formula	space group	case	method	remark	result
SrZr4TiBiO5	P2	-	ML-r2SCAN	-	predicted energy band gap 0.00 eV
CsFeSn	P4/nmm	-	ML-r2SCAN+rVV10	-	predicted energy band gap 0.00 eV
Zn₄(NH₂)₄IF₃	Cm, monoclinic	-	ML-r2SCAN	-	shear modulus μ 9.1 GPa
non-crystalline Ge₁₆Se₂₈Si₉Te₄₇	-	-	an ML model of a learned potential	-	density ρ 4.60 g cm⁻³
Ho₂Ru₂O₇ pyrochlore	-	-	ML-r2SCAN	without LO-TO splitting	maximum zone-center phonon frequency (no LO-TO splitting) 711 cm^-1
amorphous As88Ti12 oxide	-	-	ML-r2SCAN	a learned potential made the glass	predicted band gap Eg including band-tail states 3.15 eV
non-crystalline Hf₀.₉₂Al₀.₀₈OxNy (N/(N+O) = 0.52)	-	-	ML-r2SCAN+rVV10	a learned potential made the glass	Young's modulus (Y) 168 GPa
non-crystalline Mg₀.₄₃Si₀.₄Al₀.₁₇O₁.₄₈₅	-	-	ML-r2SCAN	a learned potential made the glass	E_form -2.96 eV per atom
Y₃Mg₂V₃Se₁₀	Cmc2₁, orthorhombic	Ag_Y defect	ML-HSE06	further charges may be stable	trap level Et − Ev (0/-1) 0.17 eV
β-Ga₂O₃(100)–niobium-germanium interface	-	-	ML-r2SCAN	-	interface energy per unit area -0.15 J m⁻²
amorphous SiO₂–HfO₂ dielectric stack incorporating a layer of Be–Cs–O with cation fractions of 75% Be and 25% Cs	-	-	ML-r2SCAN	a learned potential made the glass; this method failed a lab check; the HfO2 is largely crystalline	Vth change -0.551 V
MgIn2SnO6	R3	-	ML-HSE06	-	clamped-ion dielectric permittivity ε(∞) 3.85
Mn₂SiSe₄ olivine	-	V_Si[0] defect, Si-rich	ML-r2SCAN+rVV10	-	formation enthalpy 2.94 eV
RbLiTmF₅	P2₁/c, monoclinic	-	ML-HSE06	4f levels left out	predicted energy band gap 9.31 eV
non-crystalline Hf₀.₆Y₀.₂₃Si₀.₁₇O₁.₈₈₅	-	-	ML-r2SCAN	a learned potential made the glass	static relative permittivity 16.1
diamond(100)–YCu₂ interface	-	-	ML-r2SCAN	-	interface energy per unit area 3.27 J m⁻²
Ga(010) on YF3(001) (β-YF3 structure)	-	-	ML-r2SCAN+rVV10 with HSE06 band edges	-	n-SBH 4.17 eV
aluminum nitride (0001̄)–MoNi₄ interface	-	-	ML-r2SCAN with HSE06 band edges	this method failed a lab check	n-SBH 3.02 eV
Fm-3m Cu(110) on P-4m2 InGaP2(112) [zincblende (110)]	-	-	ML-r2SCAN+rVV10	this method failed a lab check	work of separation per unit area 2.02 J m⁻²
Er₂Ta₄Sn₃C₃	C2/c, monoclinic	-	ML-r2SCAN	4f levels left out	predicted energy band gap 0.00 eV
Na4Sr2CeThTe4S4	P1	-	ML-r2SCAN+rVV10	-	bulk elastic modulus 35.7 GPa
a-(GeO₂)₀.₇₄₄(Ga₂O₃)₀.₁₁₁(WO₃)₀.₁₄₄	-	-	ML-r2SCAN+rVV10	a learned potential made the glass	E_form -1.82 eV per atom
potassium calcium niobate	P2₁, monoclinic	Oᵢ defect, in the growth that favours it most	ML-r2SCAN with HSE06 band edges	further charges may be stable	defect formation energy at mid-gap 1.79 eV
amorphous SiO2/HfO2 with an oxide layer of 75% Sm and 25% Al	-	-	ML-r2SCAN	a learned potential made the glass; this method failed a lab check; the HfO2 is largely crystalline	Vth change -0.388 V
Ti₇Nb₁₂Al₁₀VRh₁₄	R3̄m, rhombohedral	-	ML-r2SCAN	-	plasma energy 2.02 eV
Zr₃Ti₂AgGe₂C	Pmn2₁, orthorhombic	-	ML-r2SCAN	-	resistivity ρ at 300 K 96 uOhm cm
LuAl(BO₃)₂	R3̄, rhombohedral	-	ML-r2SCAN	-	mean κ_lat at 300 K with no phonon–isotope scattering (r2SCAN phonon BTE) 12.8 W m-1 K-1
amorphous Ge60Te32S8	-	-	ML-r2SCAN+rVV10	a learned potential made the glass	E_form 0.08 eV per atom
NaOH·H₂O	C2/m, monoclinic	Ce_Na defect	ML-r2SCAN with HSE06 band edges	further charges may be stable	trap level Et − Ev (0/-1) 5.71 eV
film of Ti₂AlN(0001) on trigonal silica(011̄1)	-	-	ML-r2SCAN+rVV10 with HSE06 band edges	this method failed a lab check	n-SBH 2.27 eV
ZrPtZn	Cmcm	-	ML-r2SCAN	-	predicted energy band gap 0.00 eV
amorphous Al78Ga22 oxide	-	-	ML-r2SCAN+rVV10	a learned potential made the glass	density ρ 3.65 g cm⁻³